Machine-learning estimates, not calculations

Within ML-predicted r2SCAN+rVV10, P63/mmc V2GaC(0001) on R-3 CaPtF6(01-12) (remark: this method failed a lab check: work of separation) is found to have a work of separation per unit area of 4.75 J m-2.

LaMg₃(111) with a cobalt disilicide (110) overlayer was studied in ML-predicted r2SCAN+rVV10, where its work of separation per unit area equals 2.98 J m-2.

strontium oxide (100) with a Zr₅Si₃(101̄0) overlayer was studied in ML-predicted r2SCAN+rVV10 (remark: this method failed a lab check: work of separation), where its work of separation per unit area equals 1.29 J m-2.

tantalum borate (110) with a zinc metasilicate (100) overlayer was studied in ML-predicted r2SCAN+rVV10, where its work of separation per unit area equals 1.24 J m-2.